Estimated by a model fitted to DFT

[estimated r2SCAN+rVV10] interface between Sc(0001) and rutile-structured TiO2(100) (remark: this method failed a lab check: a work of adhesion's change between two substrates): work of separation = 2.6 J/m2
[estimated r2SCAN+rVV10] orthorhombic AlInN2(010) [wurtzite (10-10)] covered by rhombohedral La4Ti3O12(0001): work of separation = 1.3 J/m2
[estimated r2SCAN+rVV10] hexagonal NdGa2(10-12) covered by cubic ScAl3(100): work of separation = 2.4 J/m2
[estimated r2SCAN+rVV10] hexagonal Zr3Al3C5(0001) covered by cubic TbAs(100): work of separation = 1.6 J/m2